Learned estimates of DFT results for materials that may not exist (not calculations)

Calculations on melt-quenched amorphous Fe61B32Si7 with ML-r²SCAN (remark: a learned potential made the glass) yield an energy of formation from the elements of 0.0 eV per atom.
With ML-HSE, we obtain for Na2Cu2TeO6 (space group C2/m) an electronic contribution to the dielectric constant of 3.3.
Calculations on Zr5Ge3 on GaN(10-10) with ML-r²SCAN yield an interfacial energy of 0.7 J m⁻².
Calculations on a (111)-oriented surface of In14Sn7Mo26Os7Au (space group P4/mmm) with ML-r²SCAN yield an E_vac − EF of 4.4 eV.